* CoNi3Nb5 intermetallic [Amm2]: ML-PBEsol ρ(300 K) 87 micro-ohm cm